Estimates from a network trained on simulations for possibly hypothetical materials (not simulated directly):

## RhSn<sub>2</sub>/Si(110) Schottky contact, with interfacial Ti
ML-DFT-r2SCAN results
interfacial energy per unit area (γ<sub>int</sub>): 0.45 J/m^2

## CaSi on AlN(10-10)
ML-DFT-r2SCAN results
interfacial energy per unit area (γ<sub>int</sub>): 1.65 J/m^2

## V3Pt on β-Ga2O3(-201)
ML-DFT-r2SCAN results
interfacial energy per unit area (γ<sub>int</sub>): -0.15 J/m^2

## YPd<sub>3</sub>/AlGaSb<sub>2</sub>(001) Schottky contact
ML-DFT-r2SCAN results
interfacial energy per unit area (γ<sub>int</sub>): 0.08 J/m^2

## Pd<sub>3</sub>B/diamond(111) Schottky contact
ML-DFT-r2SCAN results
interfacial energy per unit area (γ<sub>int</sub>): 3.74 J/m^2

## Tl/c-BN(001) Schottky contact
ML-DFT-r2SCAN results
interfacial energy per unit area (γ<sub>int</sub>): 5.07 J/m^2

## IrGe on 4H-SiC(000-1)
ML-DFT-r2SCAN results
interfacial energy per unit area (γ<sub>int</sub>): 1.24 J/m^2

## PdGe on 4H-SiC(0001)
ML-DFT-r2SCAN results
interfacial energy per unit area (γ<sub>int</sub>): 1.59 J/m^2

## NiGa on Si(110)
ML-DFT-r2SCAN results
interfacial energy per unit area (γ<sub>int</sub>): 0.53 J/m^2

## Sb/F-terminated diamond(001) Schottky contact
ML-DFT-r2SCAN results
interfacial energy per unit area (γ<sub>int</sub>): -3.24 J/m^2

## TiPt<sub>3</sub>/BeTe(001) Schottky contact
ML-DFT-r2SCAN results
interfacial energy per unit area (γ<sub>int</sub>): 0.97 J/m^2

## Ta<sub>2</sub>B/3C-SiC(001) Schottky contact
ML-DFT-r2SCAN results
interfacial energy per unit area (γ<sub>int</sub>): 2.34 J/m^2

## PtTe2 on Ga2AsSb(110)
ML-DFT-r2SCAN results
interfacial energy per unit area (γ<sub>int</sub>): 0.48 J/m^2

## TaB/InAlAs<sub>2</sub>(001) Schottky contact
ML-DFT-r2SCAN results
interfacial energy per unit area (γ<sub>int</sub>): 2.01 J/m^2

## Ti<sub>3</sub>Pt/AlAs(001) Schottky contact
ML-DFT-r2SCAN results
interfacial energy per unit area (γ<sub>int</sub>): 0.46 J/m^2

## RhPb<sub>2</sub>/Ge(001) Schottky contact
ML-DFT-r2SCAN results
interfacial energy per unit area (γ<sub>int</sub>): 0.47 J/m^2